Task: estimate the ML-r2SCAN meta-GGA result for the (110) CuCs2Si surface (space group I-42m).
Answer: valence band maximum below the vacuum level 1.83 eV

Q: What does ML-r2SCAN meta-GGA give for Ca3YAs3 (space group Cmcm) (at 300 K)?
A: The isotopically pure lattice thermal conductivity is 2.10 W m⁻¹ K⁻¹.

Q: What does ML-r2SCAN+rVV10 give for C12H14Cl2I4B2Pb (space group P21/c)?
A: The effective mass of electrons is 0.92 m0.

Task: estimate the ML-r2SCAN+rVV10 result for amorphous AsTeSe (atomic ratio As:Te:Se = 16:35:49) (remark: a learned potential made the glass).
Answer: energy of formation 0.06 eV atom⁻¹

Q: What does ML-HSE06 + SOC give for the Al0.0625Ga0.9375As0.9375Sb0.0625/Ga0.875In0.125As heterojunction on a (110) MgS0.875Se0.125 substrate (remark: this method failed a lab check)?
A: The valence band offset ΔE_v (positive if lower in In0.125Ga0.875As) is 0.03 eV.

Q: What does ML-r2SCANh give for a neutral N vacancy in Mg3FeInN4 (space group P63mc) (N-rich)?
A: The defect formation energy is 1.48 eV.

Task: estimate the ML-r2SCAN with HSE06 band edges result for a Pt3In contact on AlN(0001) (remark: this method failed a lab check).
Answer: n-type SBH 3.18 eV

Task: estimate the ML-r2SCAN meta-GGA result for the (11-1) surface of Ba5Al3Sn2B9N18 (space group C2/m).
Answer: valence band maximum below the vacuum level 3.98 eV

Q: What does ML-r2SCAN meta-GGA give for TiCa2O4 (space group P21/c)?
A: The effective mass of electrons is 3.3 m0.

Task: estimate the ML-DD-RSH-CAM result for Al_La in NbMg2LaN4 (space group Pmn21) (remark: further charges may be stable).
Answer: ε(+/0) − E_v 0.70 eV

Task: estimate the ML-RPBE result for the (0001) Pt3Ta4Te6O8 surface (space group P-3).
Answer: DFT-RPBE adsorption energy E_ads of H 0.14 eV

Task: estimate the ML-r2SCAN+U result for MgAsVF6 (space group P42nm) (at 300 K).
Answer: isotopically pure lattice thermal conductivity 3.9 W m⁻¹ K⁻¹

Task: estimate the ML-r2SCAN+rVV10 result for PuCeCa3H2I10 (space group P-6m2).
Answer: static dielectric constant κ 9.1

Task: estimate the ML-r2SCAN meta-GGA result for HgGe2SbI3 (space group Pmm2).
Answer: high-frequency dielectric constant ε_∞ (r2SCAN) 11.9

Task: estimate the ML-r2SCAN+rVV10 result for the Cr(110)/MoSi2(110) (molybdenum disilicide structure) interface (remark: this method failed a lab check).
Answer: interface separation energy 4.38 J/m²

Task: estimate the ML-r2SCAN meta-GGA result for amorphous CoFeB (atomic ratio Co:Fe:B = 33:22:45) (remark: a learned potential made the glass; the modulus is about 15% above a fully relaxed glass's).
Answer: Young modulus 229 GPa

Task: estimate the ML-r2SCAN meta-GGA result for V2C on GaP(110).
Answer: energy per unit interface area 1.36 J/m²

Q: What does ML-HSE06 hybrid DFT give for CoGd2BaO5 (space group Immm)?
A: The E_form is -2.90 eV atom⁻¹.

Task: estimate the ML-r2SCAN meta-GGA result for InCu6Sr12 (space group Im-3).
Answer: predicted band gap 0.00 eV

Q: What does ML-DD-RSH-CAM give for I on Se's site in RbAgSe4 (space group P212121) (remark: further charges may be stable)?
A: The ε(0/-) − E_v is 1.26 eV.

Task: estimate the ML-r2SCAN meta-GGA result for Ca2Ga3Co5Ge6 (space group Cc).
Answer: E_form -0.27 eV atom⁻¹

Q: What does ML-r2SCAN with HSE06 band edges give for YAg on 3C-SiC(001) (remark: this method failed a lab check)?
A: The n-type SBH is 0.40 eV.

Q: What does ML-r2SCAN+rVV10 give for amorphous In20.5Al11.7Zn9.6O58.1 (remark: a learned potential made the glass)?
A: The energy of formation is -2.14 eV atom⁻¹.

Q: What does ML-r2SCAN meta-GGA give for the (010) surface of Fr5BiH2 (space group Cmmm)?
A: The surface energy is 0.13 J/m².